# ML estimates for materials that may not exist

When the BaPtWO6 (0001) surface (#149) (from the bulk band edges) is calculated with ML-r2SCAN, the ionization potential (IP) is 3.35 eV.